Neural-network predictions for known or invented materials (not simulated directly)

We ran ML-HSE06 on a rhodium-for-barium substitution (Rh$_{Ba}$) in monoclinic Ba$_2$GeO$_4$ [#14] (remark: further charges may be stable) and found that its (0/1−) level relative to the valence band maximum is 3.3 eV. When a lithium-for-cadmium substitution (Li$_{Cd}$) in monoclinic CdAg$_2$GeTeSe$_3$ [#8] is calculated with ML-r²SCAN+rVV10 with HSE06 band edges (remark: further charges may be stable), the (0/1−) level relative to the valence band maximum is 0.1 eV. We ran ML-r²SCAN+rVV10 with HSE06 band edges on In vacancy in InHg2AlSe4 [I-4] (remark: further charges may be stable) and found that its (0/1−) level relative to the valence band maximum is 0.2 eV. We ran ML-r²SCAN with HSE06 band edges on As on Bi's site in ScNbRh2Bi2 [Pmn21] (remark: further charges may be stable) and found that its (0/1−) level relative to the valence band maximum is 1.0 eV.